# Estimates from a network trained on simulations

With ML-r2SCAN with HSE06 band edges, we obtain for a silver antisite on the calcium site in Na4Ca3Ag2Ge3O12 (C2/m, monoclinic) (remark: further charges may be stable) a transition level above valence band (0/-1) of 1.44 eV.
With ML-r2SCAN with HSE06 band edges, we obtain for gallium replacing uranium in Pd2USe4 (I41/a, tetragonal) (remark: further charges may be stable) a transition level above valence band (0/-1) of 0.30 eV.
Calculations on manganese replacing selenium in Ge2TeSe (Pm, monoclinic) with ML-r2SCAN+rVV10 with HSE06 band edges (remark: further charges may be stable) yield a transition level above valence band (0/-1) of 0.00 eV.
With ML-r2SCAN+rVV10 with HSE06 band edges, we obtain for a beryllium-site vacancy in Mg3BeTe4 (I-42m, tetragonal) (remark: further charges may be stable) a transition level above valence band (0/-1) of 0.92 eV.
Calculations on a sodium antisite on the magnesium site in Na2MgGe5O12 (Cmcm, orthorhombic) with ML-DFT-HSE06 (remark: further charges may be stable) yield a transition level above valence band (0/-1) of 0.89 eV.
With ML-r2SCAN+rVV10 with HSE06 band edges, we obtain for vanadium replacing magnesium in Mg4Te3S (Pmn21, orthorhombic) (remark: further charges may be stable) a transition level above valence band (0/-1) of 3.21 eV.
With ML-r2SCAN with HSE06 band edges, we obtain for lithium replacing mercury in Cu2HgIn2S5 (Cm, monoclinic) (remark: further charges may be stable) a transition level above valence band (0/-1) of 0.06 eV.
With ML-r2SCAN+rVV10 with HSE06 band edges, we obtain for a chlorine self-interstitial in K3Nb2Cu2ICl14 (R32, rhombohedral) (remark: further charges may be stable) a transition level above valence band (0/-1) of 1.03 eV.
Calculations on Al on Sn's site in Nb2NiRuSn2 (I-42d) with ML-DD-RSH-CAM (remark: further charges may be stable) yield a transition level above valence band (0/-1) of 0.00 eV.
With ML-DFT-HSE06, we obtain for arsenic replacing selenium in MnMg2AlSe4 (I-42m, tetragonal) (remark: further charges may be stable) a transition level above valence band (0/-1) of 0.99 eV.
With ML-DFT-HSE06, we obtain for a sulfur antisite on the silver site in AgAlSnS4 (P4322, tetragonal) (remark: further charges may be stable) a transition level above valence band (0/-1) of 1.20 eV.
Calculations on silicon replacing oxygen in BaPdTeO6 (P312, trigonal) with ML-r2SCAN with HSE06 band edges (remark: further charges may be stable) yield a transition level above valence band (0/-1) of 2.60 eV.
Calculations on manganese replacing zinc in Ca2ZnAs2 (Cmc21, orthorhombic) with ML-r2SCAN+rVV10 with HSE06 band edges (remark: further charges may be stable) yield a transition level above valence band (0/-1) of 1.11 eV.
Calculations on a sulfur-site vacancy in K12PbTi11S30 (P1, triclinic) with ML-r2SCAN+rVV10 with HSE06 band edges (remark: further charges may be stable) yield a transition level above valence band (0/-1) of 1.69 eV.
With ML-DFT-HSE06, we obtain for aluminum replacing germanium in ZnGeN2 (Pna21, orthorhombic) (remark: further charges may be stable) a transition level above valence band (0/-1) of 0.29 eV.
With ML-r2SCAN with HSE06 band edges, we obtain for an oxygen antisite on the bromine site in NdSeO4Br (C2/m, monoclinic) (remark: further charges may be stable; 4f levels left out) a transition level above valence band (0/-1) of 1.60 eV.
With ML-DD-RSH-CAM, we obtain for nitrogen replacing selenium in Sn2PSe3 (P212121, orthorhombic) (remark: further charges may be stable) a transition level above valence band (0/-1) of 0.10 eV.
With ML-r2SCAN with HSE06 band edges, we obtain for aluminum replacing silicon in tetragonal Ba2MgSi2O7 (remark: further charges may be stable) a transition level above valence band (0/-1) of 1.83 eV.
Calculations on an indium-site vacancy in AgInGeS4 (I-4, tetragonal) with ML-r2SCAN+rVV10 with HSE06 band edges (remark: further charges may be stable) yield a transition level above valence band (0/-1) of 1.01 eV.
With ML-DFT-HSE06, we obtain for phosphorus replacing sulfur in Ag3NbS4 (P-43m, cubic) (remark: further charges may be stable) a transition level above valence band (0/-1) of 0.95 eV.
Calculations on silver replacing cadmium in HgCdTeSe (R3m, rhombohedral) with ML-DFT-HSE06 (remark: further charges may be stable) yield a transition level above valence band (0/-1) of 0.02 eV.
With ML-r2SCAN with HSE06 band edges, we obtain for magnesium replacing oxygen in Ba2YSbO6 (Fm-3m, cubic) (remark: further charges may be stable) a transition level above valence band (0/-1) of 4.14 eV.
Calculations on niobium replacing tungsten in WS2 (P63/mmc, hexagonal) with ML-r2SCAN+rVV10 with HSE06 band edges (remark: further charges may be stable) yield a transition level above valence band (0/-1) of 0.09 eV.
Calculations on hafnium replacing tantalum in Ta2O5 (Cm, monoclinic) with ML-r2SCAN with HSE06 band edges (remark: further charges may be stable) yield a transition level above valence band (0/-1) of 0.88 eV.
With ML-DD-RSH-CAM, we obtain for Mg on Al's site in Al2GeO4F2 (Pnma) (remark: further charges may be stable) a transition level above valence band (0/-1) of 2.82 eV.
With ML-r2SCAN with HSE06 band edges, we obtain for an iron-site vacancy in FeGe4As4 (P1, triclinic) (remark: further charges may be stable) a transition level above valence band (0/-1) of 0.80 eV.
With ML-DFT-HSE06, we obtain for Te vacancy in Ba6Fe10TeS17 (I41md) (remark: further charges may be stable) a transition level above valence band (0/-1) of 1.46 eV.
With ML-r2SCAN with HSE06 band edges, we obtain for a tantalum-site vacancy in Tl3CaCdTa3O14 (R-3m, rhombohedral) (remark: further charges may be stable) a transition level above valence band (0/-1) of 1.47 eV.
With ML-DFT-HSE06, we obtain for Mg on Sc's site in Sc2Si2O7 (Fd-3m) (remark: further charges may be stable) a transition level above valence band (0/-1) of 0.49 eV.
Calculations on magnesium replacing lanthanum in Ca4LaO(BO3)3 (Cm, monoclinic) with ML-DD-RSH-CAM (remark: further charges may be stable) yield a transition level above valence band (0/-1) of 2.37 eV.
Calculations on fluorine replacing oxygen in AlTa2O6 (P42/mnm, tetragonal) with ML-r2SCAN with HSE06 band edges (remark: further charges may be stable) yield a transition level above valence band (0/-1) of 1.73 eV.
With ML-r2SCAN with HSE06 band edges, we obtain for a nitrogen-site vacancy in YAuN2 (Pmc21, orthorhombic) (remark: further charges may be stable) a transition level above valence band (0/-1) of 1.32 eV.